(310)-oriented Ag1 Cu3 Te4 Ti1 surface in P-43m, from the bulk band edges
functional: ML-r²SCAN+rVV10
ionization energy: 4.68 eV

Ba8 Bi3 Co8 H21 O31 in C2/c
functional: ML-HSE06
predicted band gap: 3.54 eV

Ce4AmO10 in I4/mmm, (100) surface
functional: ML-r²SCAN
ionization energy: 5.49 eV

Ga2 Mg1 S2 Te2 in C2
functional: ML-r²SCAN
static dielectric constant: 9.3

amorphous As23Ga8Se69
functional: an ML model of a learned potential
density: 4.31 g/cm³

2L-YI3
functional: ML-r²SCAN+rVV10
remark: this method failed a lab check
work of separation: 0.171 J/m²

Br1 H1 Na2 O1 in P2_1/m
functional: ML-r²SCAN
static dielectric constant: 5.95

interface of InGaAs (18.75% In) with AlGaSb (6.25% Al), coherently strained to (110)-oriented AlAs0.375P0.625
functional: ML-HSE06 + SOC
remark: this method failed a lab check
electron barrier from the first layer into the second: -0.09 eV